These calculated values have been blurred a little, so none is exact

approximate HSE06 predicts that Si in place of one Hf atom paired with a F interstitial in monoclinic HfO2 (remark: the host may rearrange around Si_Hf–F_i(0); Si_Hf–F_i can rearrange into a lower defect; the host may rearrange around F_i(0); F_i can rearrange into a lower defect) has a neutral complex dissociation energy of 0.7 eV.